Learned estimates of DFT results for real and hypothetical materials:

compound  symmetry  system  functional  heat-capacity-weighted anharmonic linewidth (% of frequency)
NiZrO3  R-3  at 300 K  ML-r2SCAN+U  2.20
Li2La2SnTe2O12  R-3  at 300 K  ML-r2SCAN+U  2.28
BaAgSbSe3  P21/m  at 300 kelvin  ML-r2SCAN+rVV10  7.56
ordered In1.5Al0.5S3  I41/amd  at 300 kelvin  ML-r2SCAN+rVV10  3.01
FeB7O12  P-1  at 300 kelvin  ML-r2SCAN meta-GGA  1.58
Mn4TiTe4  I-42m  at 300 K  ML-r2SCAN meta-GGA  1.46
FeCuNiPtO4  P41212  at 300 kelvin  ML-r2SCAN+U  2.04
Sc4Bi12Te12Se3S9  P-1  at 300 K  ML-r2SCAN+rVV10  3.78
SrAg2SnSe2S2  P1  at 300 kelvin  ML-r2SCAN+rVV10  7.74
Ca2Ga2Se2O3  P-3m1  at 300 kelvin  ML-r2SCAN+rVV10  1.40
K6SiO4(MoO4)  I41/amd  at 300 kelvin  ML-r2SCAN meta-GGA  6.79
CsSbCl4  P2/c  at 300 kelvin  ML-r2SCAN+rVV10  7.72
HfFeRuSi  F-43m  at 300 K  ML-r2SCAN meta-GGA  0.58
RaMg2V2O8  R-3  at 300 kelvin  ML-r2SCAN meta-GGA  1.97
GeCdTe2  Pmn21  at 300 kelvin  ML-r2SCAN+rVV10  2.67
Ca2Cr3O8  P-1  at 300 kelvin  ML-r2SCAN+U  1.51
MgBa2O3  Cc  at 300 kelvin  ML-r2SCAN meta-GGA  4.25
Nd2Hf2O7  Fd-3m  at 300 K  ML-r2SCAN meta-GGA  5.94
Na2BSO4F3  P-1  at 300 kelvin  ML-r2SCAN meta-GGA  6.58
ZnGaON  P4/nmm  at 300 kelvin  ML-r2SCAN meta-GGA  0.93
ZnCo2F6  P42/mnm  at 300 kelvin  ML-r2SCAN+U  2.37
SrZn2CuF8  P-1  at 300 K  ML-r2SCAN meta-GGA  7.35
RaSrTa2O7  Immm  at 300 kelvin  ML-r2SCAN meta-GGA  2.87
Cd(OH)F  Pnma  at 300 kelvin  ML-r2SCAN meta-GGA  5.47